Estimated by a model fitted to DFT

compound & space group & system & theory & remark & result \\
\hline
4H-silicon carbide & - & As interstitial migration, charge state 0 & estimated HSE06 hybrid DFT & - & migration barrier 1.81 eV \\
monoclinic hafnia & P2_1/c, no. 14 & pair made of a Co interstitial defect and a Zr substitutional on Hf & ML-estimated HSE06 hybrid DFT & - & association energy (energy cost of separating the pair) for neutral pair from neutral constituents 0.08 eV \\
MgO & Fm-3m & Ba on Mg's site next to interstitial Na & estimated HSE06 hybrid DFT & shallow levels aren't counted & charge-state transition level (−/+) referenced to the VBM 6.53 eV \\
cubic carbon & Fd-3m, no. 227 & pair made of substitutional vanadium and substitutional Be & ML-HSE06 hybrid DFT & - & association energy (energy cost of separating the pair) for Fermi level at the valence band maximum 3.75 eV \\
diamond cubic silicon & Fd-3m, no. 227 & pair made of a Fe interstitial defect and substitutional Ag & ML-predicted HSE06 hybrid DFT & shallow levels aren't counted & charge-state transition level (0/+) under the CBM 0.61 eV \\
wurtzite ZnO & P63mc & Ag on Zn's site next to interstitial Co & surrogate HSE06 hybrid DFT & shallow levels aren't counted & charge-state transition level (0/+) referenced to the VBM 1.89 eV \\
rutile germania & - & C interstitial migration, charge state +4 & estimated r2SCAN meta-GGA & - & migration barrier 1.29 eV \\
α-quartz silica & - & Re interstitial migration, charge state +1 & ML-HSE06 hybrid DFT & - & migration barrier 1.28 eV \\
zinc blende boron arsenide & - & Va_B-mediated Ge_B diffusion, charge state 0 & ML-estimated HSE06 hybrid DFT & - & migration barrier 3.98 eV \\
α-tin monoxide & - & pair made of a N interstitial defect and a H interstitial defect & ML-HSE06 hybrid DFT & - & association energy (energy cost of separating the pair) for (H_i-N_i)^× formed from H_i^• + N_i′ 1.28 eV \\
beta-gallium(III) oxide & C2/m, no. 12 & pair made of a Na interstitial defect and a C substitutional on O & ML-predicted HSE06 hybrid DFT & - & association energy (energy cost of separating the pair) for neutral pair from neutral constituents 0.74 eV \\
theta-aluminum oxide & - & pair made of a Ga substitutional on Al and a Fe substitutional on Al & estimated HSE06 hybrid DFT & - & association energy (energy cost of separating the pair) for Fermi level at the valence band maximum -0.08 eV \\
zircon (ZrSiO4) & - & pair made of a vacant Si site and a Ca substitutional on Si & ML-HSE06 hybrid DFT & - & association energy (energy cost of separating the pair) for (Ca_Si-Va_Si)′′ formed from Ca_Si′′ + Va_Si^× 1.45 eV \\
wurtzite gallium nitride & P6_3mc, no. 186 & pair made of a Li interstitial defect and a C substitutional on Ga & ML-estimated HSE06 hybrid DFT & shallow levels aren't counted & charge-state transition level (+/2+) under the CBM 0.34 eV \\
monoclinic zirconium dioxide & - & pair made of a Nb substitutional on Zr and an As substitutional on O & ML-estimated HSE06 hybrid DFT & - & association energy (energy cost of separating the pair) for (As_O-Nb_Zr)^•• formed from As_O^• + Nb_Zr^• 0.31 eV \\
anatase titanium dioxide & I4_1/amd, no. 141 & pair made of a Si substitutional on Ti and a Se substitutional on O & ML-HSE06 hybrid DFT & - & association energy (energy cost of separating the pair) for (Se_O-Si_Ti)^× formed from Se_O^× + Si_Ti^× 0.45 eV \\
zinc blende indium phosphide & - & Al interstitial migration, charge state +1 & estimated r2SCAN meta-GGA & - & migration barrier 1.26 eV \\
w-aluminum nitride & - & pair made of a H interstitial defect and an In substitutional on Al & ML-predicted HSE06 hybrid DFT & - & association energy (energy cost of separating the pair) for (In_Al-H_i)^• formed from In_Al^× + H_i^• 0.16 eV \\
HfZrO4 & Pc & Ca on Zr's site next to Sc on Hf's site, an ordered alloy & ML-estimated HSE06 hybrid DFT & shallow levels aren't counted & charge-state transition level (−/0) referenced to the VBM 1.01 eV \\
CuAu-I ordered InGaAs2 & P-4m2, no. 115 & pair made of a vanadium interstitial defect and a H interstitial defect, ordered alloy & ML-estimated HSE06 hybrid DFT & - & association energy (energy cost of separating the pair) for neutral pair from neutral constituents 0.38 eV \\
sinoite (disilicon dinitride oxide) & - & pair made of a Lu substitutional on Si and a La substitutional on Si & ML-estimated HSE06 hybrid DFT & - & association energy (energy cost of separating the pair) for (La_Si-Lu_Si)^• formed from La_Si^• + Lu_Si^× 1 eV \\